ML estimates

## hexagonal ZrRh6Ge3P [P-6m2, hexagonal], (0001) face
ML-r2SCAN results
work function: 4.61 eV

## YAu–ZnO(0001) interface
ML-r2SCAN with HSE06 band edges results
remark: this method failed a lab check
electron barrier: -0.50 eV

## trigonal MgCl2 [P-3m1, trigonal]
ML-r2SCAN+rVV10 results
remark: without LO-TO splitting
top optical phonon: 351 cm⁻¹

## orthorhombic Hf3V5B4 [Pmc21, orthorhombic]
ML-r2SCAN results
bulk modulus: 199 GPa

## InAs/GaAs0.8125P0.1875, (001) orientation, at the in-plane lattice constant of InP
ML-HSE06 with spin–orbit coupling results
remark: this method failed a lab check
electron barrier from the first layer into the second: 0.46 eV

## V9C8 [P-31m]
ML-r2SCAN results
bulk modulus: 289 GPa

## Zn solute in Al at 400 K
ML-r2SCAN results
free energy of segregation to grain boundaries: -0.16 eV

## amorphous Sb46Al28Sc19La7 oxynitride with 13% N
ML-HSE06 results
remark: a learned potential made the glass
predicted gap with tail states: 3.49 eV

## ZnRh2O4(110) grown on LaOS(201)
ML-r2SCAN+rVV10 with HSE06 band edges results
valence offset (film less substrate): -0.93 eV

## orthorhombic Ba4AgO [Cmcm, orthorhombic]
ML-r2SCAN, quasi-harmonic to first order results
mean linear thermal expansion at 300 K by r2SCAN: 18.8 10⁻⁶/K

## trigonal CaMn3GeIr3F22 [P-3, trigonal]
ML-HSE06 results
predicted band gap: 2.94 eV

## film of largely disordered LaMo on a-ZrO2, with 7 interfacial O atoms per nm²
ML-r2SCAN results
remark: a learned potential made the glass; this method failed a lab check
effective work function: 3.42 eV